# Neural-network predictions for known or invented materials (not first-principles results)

compound, space group, system, theory, result
CuLa₃Ge₂, No. 62, -, ML-r2SCAN meta-GGA, bulk modulus B_0 57 GPa
TiSiOF₆, No. 1, "(111) facet, from the bulk band edges", ML-HSE06 hybrid DFT, VBM depth below vacuum 11.60 eV